# Values estimated by a neural network for materials that may not exist (not calculations)

Q: What does ML-DFT (r2SCAN) give for YPa2Si4 (Cmcm)?
A: The stiffness coefficient c$_{13}$ is 75 GPa.